# Output of a DFT surrogate for materials that may not exist (not first-principles results)

We ran ML-r²SCAN+rVV10 on cubic iridium(100)/orthorhombic silicon diselenide (100) (remark: this method failed a lab check) and found that its work of separation is 1.9 J/m².
When Fm-3m Al(111) on P42/nmc ZrO2(001), fit 3 is calculated with ML-r²SCAN+rVV10 (remark: this method failed a lab check), the work of separation is 1.2 J/m².
When P42/mnm TaO2(100) on Fm-3m GeTe(100) is calculated with ML-r²SCAN+rVV10 (remark: this method failed a lab check), the work of separation is 0.5 J/m².
We ran ML-r²SCAN+rVV10 on tetragonal niobium arsenide (103)/cubic calcium(111) (remark: this method failed a lab check) and found that its work of separation is 2.2 J/m².
We ran ML-r²SCAN+rVV10 on cubic lithium selenide (110)/orthorhombic thorium diselenide (100) (remark: this method failed a lab check) and found that its work of separation is 0.6 J/m².
When tetragonal Mo3B2(201)/hcp lutetium(0001), lattice match 2 is calculated with ML-r²SCAN+rVV10 (remark: this method failed a lab check), the work of separation is 4.0 J/m².
When trigonal lanthanum oxide (0001)/rhombohedral LaSb5O12(10-11) is calculated with ML-r²SCAN+rVV10 (remark: this method failed a lab check), the work of separation is 1.2 J/m².
When rhombohedral RbTmS2(10-14)/silica(100) [I-42d] is calculated with ML-r²SCAN+rVV10 (remark: this method failed a lab check), the work of separation is 1.4 J/m².
When Cu3Au-type PaIr3(100)/β-TeO3(0001), lattice match 3 is calculated with ML-r²SCAN+rVV10 (remark: this method failed a lab check), the work of separation is 5.0 J/m².
We ran ML-r²SCAN+rVV10 on P4/mmm FePt(100) on Fd-3m Ge(111) (remark: this method failed a lab check) and found that its work of separation is 3.1 J/m².
When orthorhombic hafnium pentatelluride (010)/cubic xenon(111) is calculated with ML-r²SCAN+rVV10 (remark: this method failed a lab check), the work of separation is 0.1 J/m².
When tetragonal iron platinum (100)/orthorhombic calcium orthostannate (010), lattice match 2 is calculated with ML-r²SCAN+rVV10 (remark: this method failed a lab check), the work of separation is 2.4 J/m².